Surrogate-model predictions

formula & symmetry & case & theory & result \\
\hline
monoclinic ZrO2 & P21/c & Y atom occupying a Zr site next to an extra, interstitial N atom & surrogate HSE06 & binding energy (positive if they attract) (Y_Zr(-1) + N_i(+3) → Y_Zr–N_i(+2)) 0.96 eV \\
wurtzite ZnO & - & first-neighbour pair formed by Re at a site normally held by Zn and Si on the Zn sublattice & surrogate HSE06 & binding energy evaluated at the valence band's top -2.36 eV \\
2H-tungsten diselenide & #194 & pair made of vanadium in an interstitial position and a Se vacancy & estimated hybrid DFT (HSE06) & pairing energy for neutral pair from neutral constituents (positive = bound) 1.97 eV \\
SiGe, ordered as zinc blende (the real alloy is random) & - & nearest-neighbor pair of an O_i interstitial and a Lu_Si substitution & estimated HSE06 & pair binding energy at total charge -1 0.41 eV \\